These calculated values have been blurred a little, so none is exact

[approximate HSE06] HfZrO4 (space group Pc), Ga_Hf-Sc_Hf complex, an ordered alloy (remark: the host may rearrange around Ga_Hf–Sc_Hf(0)): binding energy (positive if they attract) (Ga_Hf(0) + Sc_Hf(0) → Ga_Hf–Sc_Hf(0)) = 0.67 eV
[approximate HSE06] monoclinic HfO2, nearest-neighbour configuration of interstitial F and Nb occupying one Hf site (remark: Nb_Hf–F_i can rearrange into a lower defect; F_i can rearrange into a lower defect): pair binding energy at total charge -1 = -0.17 eV
[approximate HSE06] α-Al2O3, single O interstitial immediately neighbouring Ge on the Al sublattice: complex binding energy, Ge_Al(+1) + O_i(0) → Ge_Al–O_i(+1) = 0.04 eV